1. Mn$_{2}$Si$_{2}$Se$_{7}$S [P4/mmm]: ML-r²SCAN+rVV10 elastic constant (C12) 19 GPa
2. La$_{6}$GeTe$_{5}$ [C2/m]: ML-r2SCAN elastic constant (C12) 30 GPa
3. Ca8Zn11MoRh2Pb [P-1]: ML-r2SCAN elastic constant (C12) 37 GPa
4. Sc$_{3}$Al$_{2}$B$_{2}$ [Cmmm]: ML-r2SCAN elastic constant (C12) 54 GPa
5. Ce$_{2}$Mg$_{3}$Sn$_{3}$ [Imm2]: ML-r2SCAN elastic constant (C12) 35 GPa
6. magnesium fluoride (MgF$_{2}$) [Fm-3m]: ML-r2SCAN elastic constant (C12) 62 GPa
7. SrSn4Ge4P2 [P42/m]: ML-r²SCAN+rVV10 elastic constant (C12) 34 GPa
8. NiAgPd11Se23 [P42/mmc]: ML-r²SCAN+rVV10 elastic constant (C12) 68 GPa
9. tetragonal Au3B24Cu [P4/mmm, No. 123]: ML-r2SCAN elastic constant (C12) 100 GPa
10. Rb$_{3}$Li$_{8}$Cu$_{2}$Pb$_{6}$I$_{25}$ [Cm]: ML-r²SCAN+rVV10 elastic constant (C12) 9 GPa
11. Hf$_{8}$H$_{40}$N$_{4}$O$_{16}$As$_{4}$ [P2$_{1}$/c]: ML-r²SCAN+rVV10 elastic constant (C12) 25 GPa
12. Tb$_{2}$Y$_{12}$ScAs$_{15}$ [P3m1]: ML-r2SCAN elastic constant (C12) 42 GPa
13. Pr$_{2}$Hf$_{9}$NiO$_{18}$ [Pc]: ML-r²SCAN+U elastic constant (C12) 127 GPa
14. Y$_{2}$TiZn [P4/mmm]: ML-r2SCAN elastic constant (C12) 34 GPa
15. Ge$_{4}$Te$_{3}$S [P2/c]: ML-r2SCAN elastic constant (C12) 14 GPa
16. Y$_{2}$CoTiO$_{6}$ [P2$_{1}$/c]: ML-r²SCAN+U elastic constant (C12) 143 GPa